Surrogate-model predictions

The N_{i}–v_{O} pair in monoclinic HfO2 was studied in ML-predicted hybrid DFT (HSE06) (remark: shallow levels aren't counted), where its ε(-/3-) − E_v equals 5.23 eV. The Mn_{Al}–Hf_{Al} pair in alpha-Al2O3 (R-3c, No. 167) was studied in surrogate hybrid DFT (HSE06), where its pairing energy ((Hf_{Al}-Mn_{Al})^{+} from Hf_{Al}^{+} + Mn_{Al}^{0}, energy cost of separating the pair) equals 0.33 eV.